{"formula": "ZrGe₂O₆", "sg": "Pbcn, no. 60", "xc": "ML-r2SCAN", "ε_∞ (r2SCAN)": 4.41}